Surrogate-model predictions for real and hypothetical materials.

Q: What does ML-r2SCAN+U and PBEsol+U give for Sr6HgRu2O12 [C2/m, No. 12]?
A: The ionic permittivity is 19.

Task: estimate the ML-r2SCAN and HSE06 result for BaSrCa5Bi2SiO6 [Amm2, No. 38].
Answer: ionic permittivity 11

Q: What does ML-r2SCAN and r2SCAN+rVV10 give for PdTeF2 [P-1, No. 2]?
A: The ionic permittivity is 9.

Task: estimate the ML-r2SCAN result for TaAlC2 [I-42d, No. 122].
Answer: ionic permittivity 7

Task: estimate the ML-r2SCAN and r2SCAN+rVV10 result for Ca4BiSbS [Cmcm].
Answer: ionic permittivity 12

Task: estimate the ML-r2SCAN result for SrCaGa4O8 [Imm2, No. 44].
Answer: ionic permittivity 10

Task: estimate the ML-r2SCAN result for K2Te2 [P-62m].
Answer: ionic permittivity 2.3

Q: What does ML-PBEsol+U give for Ho5Re2O12 [C2/m]?
A: The ionic permittivity is 11.

Task: estimate the ML-r2SCAN+U and HSE06 result for Hf2Mg3CrBi4As2O19 [C2, No. 5].
Answer: ionic permittivity 20

Q: What does ML-r2SCAN give for Li3Y3HfS8 [R-3m, No. 166]?
A: The ionic permittivity is 15.

Q: What does ML-r2SCAN give for K3AuSn4 [Pmmn, No. 59]?
A: The ionic permittivity is 4.2.

Q: What does ML-r2SCAN+rVV10 and PBEsol+U give for MgCd3Te4 [P-4m2]?
A: The ionic permittivity is 2.8.

Q: What does ML-r2SCAN+U+rVV10 and HSE06 give for MnScF3 [P-1, No. 2]?
A: The ionic permittivity is 6.

Task: estimate the ML-r2SCAN result for Mg3(BO3)As [P63/mmc, No. 194].
Answer: ionic permittivity 6

Q: What does ML-r2SCAN give for Si3Ir2S3 [R-3, No. 148]?
A: The ionic permittivity is 3.6.

Task: estimate the ML-r2SCAN result for LiZnAlF6 [P321, No. 150].
Answer: ionic permittivity 4.5